Estimated by a model fitted to DFT

{"compound": "Pbcn Mo2C(010) on top of R-3c Cr2O3(01-12)", "method": "ML-estimated r2SCAN+rVV10", "remark": "this method failed a lab check: work of separation", "work of separation [J/m²]": 2.8}
{"compound": "Pnma Cr3C(010) on top of Fd-3m C(111)", "method": "ML-estimated r2SCAN+rVV10", "remark": "this method failed a lab check: work of separation", "work of separation [J/m²]": 6.88}
{"compound": "Pa-3 CuS2(100) on top of Pm-3m NbO(100)", "method": "ML-estimated r2SCAN+rVV10", "work of separation [J/m²]": 3.85}
{"compound": "I-42d ZnCN2(110) on top of P2_1/m V2O5(001)", "method": "ML-estimated r2SCAN+rVV10", "work of separation [J/m²]": 0.4}
{"compound": "P6_3/mmc Ti2InN(0001) on top of P6/mmm MgB2(10-11)", "method": "ML-estimated r2SCAN+rVV10", "work of separation [J/m²]": 4.12}
{"compound": "P4/mmm BaNb4O6(001) on top of P6_3/mmc YCuO2(11-22)", "method": "ML-estimated r2SCAN+rVV10", "remark": "this method failed a lab check: work of separation", "work of separation [J/m²]": 1.48}
{"compound": "P63/mmc Mg(10-10) on Cmcm YSi(001)", "method": "ML-estimated r2SCAN+rVV10", "work of separation [J/m²]": 1.56}
{"compound": "P63/mmc Hf(0001) on Fd-3m LaRu2(100)", "method": "ML-estimated r2SCAN+rVV10", "work of separation [J/m²]": 4.15}
{"compound": "R-3m Y2C(10-14) on Cmcm ScGe2(010)", "method": "ML-estimated r2SCAN+rVV10", "work of separation [J/m²]": 3.1}
{"compound": "P6_3/mmc Ti2GaN(10-10) on top of Fm-3m BaF2(110)", "method": "ML-estimated r2SCAN+rVV10", "remark": "this method failed a lab check: work of separation", "work of separation [J/m²]": 0.8}
{"compound": "I4_1/amd Sn(110) on top of Fm-3m Co(110)", "method": "ML-estimated r2SCAN+rVV10", "work of separation [J/m²]": 2.92}
{"compound": "Fm-3m Cu(110) on top of C2/c CaAl4O7(100)", "method": "ML-estimated r2SCAN+rVV10", "remark": "this method failed a lab check: work of separation", "work of separation [J/m²]": 0.86}
{"compound": "P-31m Ta2N(10-10) on top of Pm-3m PrMg(111)", "method": "ML-estimated r2SCAN+rVV10", "work of separation [J/m²]": 3}
{"compound": "I4/mmm MoSi2(101) on Pm-3m HoRh(111)", "method": "ML-estimated r2SCAN+rVV10", "work of separation [J/m²]": 3.97}
{"compound": "Pnma BaBr2(001) on top of R-3c Ga2O3(0001)", "method": "ML-estimated r2SCAN+rVV10", "work of separation [J/m²]": 1.01}
{"compound": "Ce(111) on TiO2(001) (brookite structure)", "method": "ML-estimated r2SCAN+rVV10", "remark": "this method failed a lab check: a work of adhesion's change between two substrates", "work of separation [J/m²]": 2.33}